1. Ta2Ni/indium arsenide (001) stack: ML-r²SCAN with HSE06 band edges (remark: this method failed a lab check) Schottky barrier to the conduction band -0.3 eV
2. Ba2BiInSe5 (Cmc21), Ho substitutional on Bi, Δμ at the growth limit of lowest defect ΔH_f: ML-r²SCAN+rVV10 with HSE06 band edges (remark: further charges may be stable) formation energy ΔE_f with the Fermi level at the center of the bandgap 0.1 eV
3. Pt3Ir on an a-HfSiO4 substrate: ML-r²SCAN (remark: a learned potential made the glass) work of separation with slabs frozen at the interface geometry 0.8 J m-2
4. Pnma Ir2Si(001)/Cmce BaSiN2(010) Schottky contact: ML-r²SCAN+rVV10 with HSE06 band edges (remark: this method failed a lab check) Schottky barrier to the conduction band 3.6 eV
5. crystalline PtRu on an a-ZrO2 substrate, interfacial oxygen 2 nm⁻²: ML-r²SCAN (remark: a learned potential made the glass; this method failed a lab check) gate electrode EWF 5.2 eV
6. Mg5Pd4Al (P4/mmm): ML-r²SCAN ω_p 6.3 eV
7. Cd4O3S (I-42m), (110) surface plane: ML-r²SCAN surface energy per unit area 0.7 J m-2
8. Sr3MgNi8O16 (Pm): ML-r²SCAN estimated energy gap 0.1 eV
9. CsLa3Ni8Ge6As2 (P4/mmm), Ge_Cs–Cs_Ge double antisite, charge: 0: ML-r²SCAN antisite pair formation energy (nearby sites) 3.5 eV
10. VRh3/diamond(110) stack: ML-r²SCAN interface energy 4.0 J m-2
11. amorphous Si56H44 (at.%, mass density 1.715 g cm⁻³): ML-r²SCAN+rVV10 (remark: a learned potential made the glass) formation energy per atom 0.2 eV per atom
12. monolayer ZrS2 on ZrTe2: ML-r²SCAN+rVV10 with HSE06 band edges (remark: this method failed a lab check) Schottky barrier to the conduction band 0.3 eV
13. In2Ti2O7 (Fd-3m), In_Ti–Ti_In double antisite, charge: 0: ML-r²SCAN antisite pair formation energy (nearby sites) 1.1 eV
14. CsLa2CuSeO3 (Cmcm): ML-r²SCAN+rVV10 m_e* 0.8 m₀
15. CaFe7O12 (Im-3), (110) surface plane: ML-r²SCAN ΔE_ads(H2O) at the r²SCAN level -1.0 eV
16. Mg3Au2Mn4 (C2/m), (20-1) surface plane: ML-r²SCAN work function Φ 3.7 eV
17. Ho4In3Ag3Sn3Ge3 (P-6m2): ML-r²SCAN electrical resistivity at 300 K 50 micro-ohm cm
18. Gd2InAlO6 (P21/c): ML-HSE06 ε(0) 20
19. PdAs3O6 (P1): ML-r²SCANh ε(0) 8
20. niobium carbide/cadmium selenide (10-10) stack: ML-r²SCAN interface energy 0.7 J m-2
21. P-3m1 MgAl2C2(0001) on a P-6m2 tantalum nitride (11-20) substrate: ML-r²SCAN+rVV10 (remark: this method failed a lab check) interfacial work of separation 2.9 J m-2
22. DyMgTaO6 (P-421m): ML-r²SCAN shear modulus 68 GPa
23. 3C-SiC with an a-La0.7Si0.3O1.65 overlayer: ML-r²SCAN with hybrid band edges (remark: a learned potential made the glass; this method failed a lab check) conduction band offset (barrier for electrons) 3.3 eV
24. In2GaAlP4 (Cc): ML-r²SCAN+rVV10 estimated energy gap 1.8 eV
25. Fe11O12 (P-1), (001) surface plane, from the bulk band edges: ML-r²SCAN+U ionization energy 4.5 eV
26. gallium antimonide with an a-Zr0.7Ga0.3O1.59N0.18 overlayer: ML-r²SCAN with hybrid band edges (remark: a learned potential made the glass; this method failed a lab check) conduction band offset (barrier for electrons) 1.6 eV
27. amorphous (GeO2)0.435(Lu2O3)0.176(ZrO2)0.294(SiO2)0.094: ML-r²SCAN+rVV10 (remark: a learned potential made the glass) density (d) 5.9 g/cm3
28. Nd2MgSn2 (Cmcm): ML-r²SCAN electrical resistivity at 300 K 50 micro-ohm cm
29. MgSn(PO4)2 (C2/m): ML-r²SCAN estimated energy gap 3.8 eV
30. Be2GaGeTiN5 (P21): ML-r²SCAN ε_elec from r2SCAN 5.8
31. Cs2GdBr2Cl4 (I4/mmm): ML-r²SCAN+U E_form -2.1 eV per atom
32. V7Ag45 (C2/m), paired Ag-on-V and V-on-Ag antisites, charge: 0: ML-r²SCAN antisite pair formation energy (nearby sites) 0.0 eV